Properties predicted by machine learning.

crystal, space group, functional, plasma frequency [eV]
ordered Sr0.5Ba0.5Ge2, Immm, ML-DFT-r2SCAN, 4.25
Y5IrPd4, P4/mmm, ML-DFT-r2SCAN, 5.40
LaNi3PtBe, P6/mmm, ML-DFT-r2SCAN, 3.63
AuRhSnSe3, Cmcm, ML-DFT-r2SCAN, 2.19
ScMn2Ga2, I4/mmm, ML-DFT-r2SCAN, 3.00
Ni2RuInB, P4/mmm, ML-DFT-r2SCAN, 1.97
Ba12Pt2Au5, C2/m, ML-DFT-r2SCAN, 1.70
HfSi4Bi, C2/m, ML-DFT-r2SCAN, 4.49
Y10HfSnIr2Au8, Pm, ML-DFT-r2SCAN, 2.58
Ta2Se3, C2/m, ML-DFT-r2SCAN, 1.66
ordered BiSb1.5P1.5, C2/c, ML-r²SCAN+rVV10, 2.14
Mn4Cr4Ge3Sb4C, P-3m1, ML-DFT-r2SCAN, 2.46